{"compound": "MgSn2F6", "space_group": "P21/c", "method": "ML-r²SCAN", "CBM effective mass [m₀]": 1.27}
{"compound": "La9Y6S20Br5", "space_group": "P-1", "method": "ML-r²SCAN+rVV10", "CBM effective mass [m₀]": 1.90}
{"compound": "Zn3AlPS3", "space_group": "R3m", "method": "ML-r²SCAN", "CBM effective mass [m₀]": 0.263}
{"compound": "Fr3SrCd2I3Cl6", "space_group": "P-43m", "method": "ML-r²SCAN+rVV10", "CBM effective mass [m₀]": 0.36}
{"compound": "BaGeO(TeO3)2", "space_group": "Ama2", "method": "ML-r²SCAN+rVV10", "CBM effective mass [m₀]": 1.00}
{"compound": "Tl3Ac2SbSe6", "space_group": "C2/m", "method": "ML-r²SCAN+rVV10", "CBM effective mass [m₀]": 0.276}
{"compound": "Bi2Te2S", "space_group": "P-3c1", "method": "ML-r²SCAN+rVV10", "CBM effective mass [m₀]": 0.159}
{"compound": "NaAlP2O7", "space_group": "P21/c", "method": "ML-r²SCAN+U", "CBM effective mass [m₀]": 0.50}